Learned estimates of DFT results for known or invented materials (not simulated directly):

We ran ML-r²SCAN on the Ho2Nb2C3 (101) surface [P222] and found that its surface energy is 1.96 J/m2.
When SiSrOxNy glass (Si:Sr = 72:28, O:N = 86:14) is calculated with an ML model of a learned potential, the density is 3.07 g/cm³.
We ran ML-RPBE on the Ca4InGa3 (001) surface [Pmm2] and found that its adsorption energy of H by RPBE is -0.25 eV.
We ran ML-r²SCAN on the (01-12) surface of WIrAl4 [R3m] and found that its work function is 4.27 eV.
When In0.625Al0.1875Ga0.1875As/In0.875Ga0.125As0.6875P0.3125 on GaAs(110) is calculated with ML-HSE06 with spin–orbit coupling (remark: this method failed a lab check), the hole barrier from the first layer into the second is -0.03 eV.
When the LaAl0.75Sc0.25O3/AgSbO3 heterojunction on SrZr0.5Ti0.5O3(001) is calculated with an ML model of a dielectric-dependent hybrid with spin–orbit coupling (remark: this method failed a lab check), the hole barrier from the first layer into the second is -0.66 eV.
We ran ML-r²SCAN on the Sc3Ga3Al (112) surface [Cmcm] and found that its surface energy is 1.30 J/m2.
When the Re3Ni4 (101) surface [I4/mmm] is calculated with ML-RPBE, the adsorption energy of N by RPBE is -1.12 eV.